Estimates, from a fitted model

Columns: ML-estimated Poisson's ratio; ML-estimated Debye temperature θ_D [K]
BrCoNi: 0.29 212
La2.8Ho0.2NbO7: 0.27 412
Ce₃GdTl₅: 0.31 148
K₃Si₆₀: 0.24 530
Os0.8Ru0.2: 0.23 477
NaIn₀.₉₈₆Ga₀.₀₁₄Si: 0.27 245
Zr₀.₀₂Ti₀.₉₈: 0.32 399
TaGe₀.₅₈₈C₀.₃₉₂: 0.29 334
Cd2WP2O10 (P-1): 0.30 362
AgB₂: 0.28 531
Ba₃Mn₄Mo₂O₁₃: 0.30 372
ErCsCdS₃: 0.25 198
Li₃ZnB₂: 0.20 561
Nd₂BaIn₂O₇: 0.29 405
CuP₂S₆: 0.29 229
Mg4Ti4SiO: 0.23 498
PtB₂: 0.33 404
SrGeN₂: 0.31 402
Cu2Ga0.03Ge0.97S3: 0.30 322
Al(CuB)₂ (No. 65): 0.28 514
Al₀.₈Co₆.₃₂W₀.₇₉₂Mo₀.₀₈₈: 0.29 460
Cu2Al0.1Ge0.9Se3: 0.28 244
VNi₃Pd₁₅: 0.35 297
CrFeRh (No. 225): 0.29 409
CaZrZn₃S₂O₁₂: 0.32 416
Ti3Si0.35Ge0.65C2: 0.20 729
Ba₀.₉₂Ni₄Ge₇.₃₇As₄.₆₃: 0.26 330
Ni2Br6O17: 0.24 265
ZrC₀.₁N₀.₉ (No. 225): 0.24 578
SmZnBr₂I₃: 0.28 123
Ca₀.₉₈₂Mn₀.₀₁₈O₂H₂: 0.23 408
KV: 0.30 167